Rough figures, taken from calculations and perturbed at random.

For the binding energy of the complex for neutral pair from neutral constituents (energy released on pairing) for a C atom occupying a N lattice site next to a F atom occupying a N lattice site in hexagonal gallium nitride, the approximate HSE06 value is about 1.86 eV.
Within the approximate r2SCAN (VASP, relaxed) approximation, the electron SBH shift for Ga for Si in plane 1 (site 1, with 3 Ge and 1 Si as neighbours) at a contact of amorphous Ti0.50(Si,Ge)0.50 on Si0.5Ge0.5, wide sample 10 takes the value 0.06 eV.
For a Ta atom occupying a Hf lattice site next to interstitial N in monoclinic hafnium oxide (remark: Ta_Hf–N_i(-2) can rearrange into a lower defect; Ta_Hf–N_i can rearrange into a lower defect), the approximate PBE0 charge-state transition level (0/2−) referenced to the VBM is about 3.8 eV.
For a system consisting of crystalline NbTiN2 on amorphous HfSiO4 with 4.5 O/nm² between them (remark: a learned potential made the glass), the approximate r²SCAN work of separation W_sep without relaxation is 2.9 J/m^2.
Here the Q (diffusion) for the In–vacancy pair moving on the Ti sublattice in titanium (P6₃/mmc, #194, hcp) is given by approximate r²SCAN as about 2.61 eV.
Approximate PBE0 puts the binding energy of the complex for La_{Hf}¹⁻ + N_{O}¹⁺ → (La_{Hf}-N_{O})⁰ (energy released on pairing) for a La atom occupying a Hf lattice site next to a N atom occupying an O lattice site in o-hafnium oxide (Pca2₁, #29) at 0.94 eV.
With exchange and correlation described by approximate r2SCAN+rVV10 with HSE06 band edges, the VBO (WSi₂N₄ relative to PtSeTe) for PtSeTe/WSi₂N₄ bilayer (remark: this method failed a lab check: barrier for holes) is -0.99 eV.
This section concerns F on O's site next to La on Zr's site in monoclinic ZrO2 (P21/c) (remark: the host may rearrange around F_O–La_Zr(+2)), whose charge-state transition level (2+/1+) referenced to the VBM in approximate PBE0 is 0.68 eV.
